At the ML-r²SCAN+rVV10 level, monolayer SnO on Ti3C2Cl2 shows an unrelaxed work of adhesion of 0.19 J/m².
According to ML-r²SCAN+rVV10, ZrS2 monolayer contacted by Sn(101) has an unrelaxed work of adhesion of 0.47 J/m².
At the ML-r²SCAN+rVV10 level, ZrNCl monolayer contacted by Ni(111) shows an unrelaxed work of adhesion of 0.39 J/m².
According to ML-r²SCAN+rVV10, Sb2Te3 monolayer contacted by Pt3Sn(111) has an unrelaxed work of adhesion of 1.30 J/m².